Ba3VN3 (space group Cmcm), (110) surface, from the bulk band edges / ML-HSE / ionization energy 2.09 eV
CuSnO3 (copper metastannate) (space group P21/m, monoclinic), (1 0 3)-oriented surface, from the bulk band edges / ML-HSE / ionization energy 7.64 eV
Sr5CaTe6 (space group C2/m, monoclinic), (1 0 -1)-oriented surface, from the bulk band edges / ML-r²SCAN+rVV10 / ionization energy 4.71 eV
ZnBeAlPN4 (space group P21/c, monoclinic), (1 0 -1)-oriented surface, from the bulk band edges / ML-r²SCAN / ionization energy 5.80 eV
RbHgF3 (space group Pm-3m), (210) surface, from the bulk band edges / ML-r²SCAN / ionization energy 5.56 eV
La3VMoO6S3 (space group P63/m, hexagonal), (11-20)-oriented surface, from the bulk band edges / ML-r²SCAN / ionization energy 3.64 eV
Ca2CdO3 (space group P-31m, trigonal), (10-12)-oriented surface, from the bulk band edges / ML-HSE / ionization energy 5.29 eV
BaMgGe (space group Pnma, orthorhombic), (1 0 1)-oriented surface, from the bulk band edges / ML-HSE / ionization energy 2.18 eV
MgBeO2 (space group I-42d, tetragonal), (1 0 2)-oriented surface, from the bulk band edges / ML-r²SCAN / ionization energy 6.41 eV
Nd2Pt2O7 (space group Fd-3m), (100) surface, from the bulk band edges / ML-HSE (remark: 4f levels left out) / ionization energy 4.07 eV
SrGeOS2 (space group P212121), (011) surface, from the bulk band edges / ML-HSE / ionization energy 6.29 eV
C42H22O2N6S8 (space group P-1), (10-1) surface, from the bulk band edges / ML-HSE / ionization energy 5.31 eV
CaCuScSe3 (space group Cmcm, orthorhombic), (0 1 0)-oriented surface, from the bulk band edges / ML-r²SCAN / ionization energy 3.23 eV
KNdS2 (space group P1), (-131) surface, from the bulk band edges / ML-HSE (remark: 4f levels left out) / ionization energy 5.26 eV
SrAgTeF (space group P4/nmm, tetragonal), (1 0 0)-oriented surface, from the bulk band edges / ML-HSE / ionization energy 4.32 eV
SbZn2GaO4 (space group I-42m), (110) surface, from the bulk band edges / ML-HSE / ionization energy 5.53 eV
RbBeCl3 (space group C2/m, monoclinic), (1 1 0)-oriented surface, from the bulk band edges / ML-r²SCAN+rVV10 / ionization energy 7.55 eV
C2H5N3S2 (space group P21, monoclinic), (1 0 2)-oriented surface, from the bulk band edges / ML-HSE / ionization energy 6.12 eV
In2Ti2O7 (space group C2/m, monoclinic), (0 1 0)-oriented surface, from the bulk band edges / ML-HSE / ionization energy 8.06 eV
Ba3InRu2O9 (space group C2/c, monoclinic), (1 1 -1)-oriented surface, from the bulk band edges / ML-r²SCAN / ionization energy 3.96 eV
Sr3ErAs3 (space group P21/c), (100) surface, from the bulk band edges / ML-r²SCAN+rVV10 (remark: 4f levels left out) / ionization energy 3.83 eV
Ra2Cu2ZrSe5 (space group C2/m, monoclinic), (1 0 0)-oriented surface, from the bulk band edges / ML-HSE / ionization energy 4.39 eV
BaCaPbF6 (space group C2/c, monoclinic), (1 0 0)-oriented surface, from the bulk band edges / ML-r²SCAN / ionization energy 6.81 eV
SrU2O2(P2O7)2 (space group P21/c, monoclinic), (0 0 1)-oriented surface, from the bulk band edges / ML-r²SCAN+U / ionization energy 7.45 eV
CsNdHgTe3 (space group Cmcm), (010) surface, from the bulk band edges / ML-HSE (remark: 4f levels left out) / ionization energy 3.22 eV
ScVO4 (scandium orthovanadate) (space group I41/amd, tetragonal), (1 1 0)-oriented surface, from the bulk band edges / ML-HSE / ionization energy 9.10 eV
Na2NiPdF8 (space group Cmmm, orthorhombic), (2 0 1)-oriented surface, from the bulk band edges / ML-r²SCAN+U / ionization energy 8.29 eV
Ag2BeSe2 (space group Ibam), (010) surface, from the bulk band edges / ML-HSE / ionization energy 5.68 eV
Rb2RaBr4 (space group I-42d), (110) surface, from the bulk band edges / ML-HSE / ionization energy 6.84 eV
ScSb3S6 (space group Pmn21, orthorhombic), (1 1 0)-oriented surface, from the bulk band edges / ML-r²SCAN / ionization energy 5.83 eV
In2NbO5 (space group P2/c, monoclinic), (0 1 0)-oriented surface, from the bulk band edges / ML-r²SCAN / ionization energy 5.54 eV
Mg2SiO4 (dimagnesium silicate) (space group Pnma, orthorhombic), (1 0 0)-oriented surface, from the bulk band edges / ML-r²SCAN / ionization energy 5.79 eV